A fitted model's guesses for known or invented materials (not simulated directly).

Crystal; Space group; Method; Heat of formation [eV per atom]
PdPt9Ga2; P4/mmm, no. 123; ML-DFT (r2SCAN); -0.31
Nb4Cr2Al3C3; C2/c, no. 15; ML-DFT (r2SCAN); -0.44
H4RhGa; C2/c, no. 15; ML-DFT (r2SCAN); -0.04
GaSiSbSe; R3m, no. 160; ML-r²SCAN+rVV10; -0.24
CoRh6Pd; C2/m, no. 12; ML-DFT (r2SCAN); 0.06
CuGa3Sb2Te2; P-4m2; ML-HSE06+D3; -0.26
Ta6NbTi5; Immm, no. 71; ML-DFT (r2SCAN); 0.05
CsLiSnS2; C2/m; ML-r²SCAN+rVV10; -1.11